Learned estimates of DFT results for materials that may not exist (not first-principles results)

Y2BaMg in P4mm by ML-r2SCAN meta-GGA => estimated bandgap 0.00 eV
Cu<sub>3</sub>AuAl in P2<sub>1</sub>3, cubic by ML-r2SCAN meta-GGA => estimated bandgap 0.00 eV